compound; functional; remark; valence offset (film less substrate) [eV]
Cmc21 Ca3Ti2O7(100) on Pn-3m SiC2N4(110); ML-r2SCAN+rVV10 with HSE06 band edges; -; 1.49
half-Heusler YPtSb(110)/double perovskite Ca3WO6(10-1) interface; ML-r2SCAN+rVV10 with HSE06 band edges; -; 4.13
trigonal HfS2(0001)/trigonal Pr2O2S(01-11) interface; ML-r2SCAN+rVV10 with HSE06 band edges; 4f levels left out; -0.88
monoclinic Bi2O3(11-1)/rhombohedral CdCl2(0001) interface; ML-r2SCAN+rVV10 with HSE06 band edges; -; 3.24
rhombohedral AlF3(10-14)/trigonal HfSe2(0001) interface; ML-r2SCAN+rVV10 with HSE06 band edges; -; -7.05
cubic SrF2(111)/trigonal ZrS2(0001) interface, fit 2; ML-r2SCAN+rVV10 with HSE06 band edges; -; -2.49
tetragonal Cs2HgO2(001)/rhombohedral Bi2Se3(0001) interface; ML-r2SCAN+rVV10 with HSE06 band edges; -; 0.64
cubic KZnF3(100)/orthorhombic Zn2SnO4(001) [spinel (100)] interface; ML-r2SCAN+rVV10 with HSE06 band edges; -; -1.63
orthorhombic InGaN2(110) [wurtzite (10-10)]/SiC(111)B [F-43m] interface; ML-r2SCAN+rVV10 with HSE06 band edges; -; -0.65
Pnma Sr2Si(100) on P42/mnm TiO2(110), fit 2; ML-r2SCAN+rVV10 with HSE06 band edges; -; 2.93
orthorhombic KAs(010)/trigonal MgBr2(0001) interface, fit 2; ML-r2SCAN+rVV10 with HSE06 band edges; -; 5.36
cubic MgTe2(100)/monoclinic Te2O5(100) interface; ML-r2SCAN+rVV10 with HSE06 band edges; -; 2.38
spinel Mg2GeO4(110)/cubic CuCl(100) interface, fit 2; ML-r2SCAN+rVV10 with HSE06 band edges; -; -2.74
orthorhombic InBr(010)/cubic CuBr(110) interface; ML-r2SCAN+rVV10 with HSE06 band edges; -; 0.43
cubic KBr(100)/cubic AlAs(110) interface; ML-r2SCAN+rVV10 with HSE06 band edges; -; -2.14
C2/m SrBi2O4(100) on Pm-3m Ca3SnO(100); ML-r2SCAN+rVV10 with HSE06 band edges; -; -3.81
tetragonal Ba4Sb2O(001)/cubic ZnAl2O4(110) interface; ML-r2SCAN+rVV10 with HSE06 band edges; -; 4.05
cubic Ar(110)/monoclinic As2Te3(001) interface; ML-r2SCAN+rVV10 with HSE06 band edges; -; -6.10
rock-salt HoN(100)/cubic GaP(110) interface; ML-r2SCAN+rVV10 with HSE06 band edges; 4f levels left out; 0.09
cubic GaAs(110)/orthorhombic ScAlN2(100) [wurtzite (11-20)] interface; ML-r2SCAN+rVV10 with HSE06 band edges; -; 1.54
Pm-3m SrTiO3(110) on I41/amd ThSiO4(100); ML-r2SCAN+rVV10 with HSE06 band edges; -; 0.68
orthorhombic ZnSiN2(100)/cubic ScPdSb(100) interface; ML-r2SCAN+rVV10 with HSE06 band edges; -; -2.71
InSe(0001) [P-6m2]/tetragonal CuGaS2(110) interface; ML-r2SCAN+rVV10 with HSE06 band edges; -; 0.30
tetragonal AgLaOS(001)/cubic Lu2Ti2O7(100) interface; ML-r2SCAN+rVV10 with HSE06 band edges; -; 1.96
C2/c Nb2O5(100) on I4/mmm KrF2(112); ML-r2SCAN+rVV10 with HSE06 band edges; -; 0.94
I4/mmm Rb2HgO2(001) on P-3m1 BaMg2As2(0001); ML-r2SCAN+rVV10 with HSE06 band edges; -; -2.52
orthorhombic AlGaN2(100) [wurtzite (11-20)]/tetragonal Ba2ZrO4(110) interface; ML-r2SCAN+rVV10 with HSE06 band edges; -; 0.87
tetragonal Cu2S(100)/cubic BAs(110) interface; ML-r2SCAN+rVV10 with HSE06 band edges; -; -0.48
cubic CdTe(110)/monoclinic As2Te3(100) interface; ML-r2SCAN+rVV10 with HSE06 band edges; -; -0.27
rhombohedral YOF(01-12)/monoclinic Zn2V2O7(110) interface; ML-r2SCAN+rVV10 with HSE06 band edges; -; -0.07
Pm-3m Ca3BiN(110) on R-3c MgCO3(10-14); ML-r2SCAN+rVV10 with HSE06 band edges; -; 6.16
wurtz-stannite Cu2ZnSiS4(010)/S(10-10) [P3_121] interface; ML-r2SCAN+rVV10 with HSE06 band edges; -; 0.50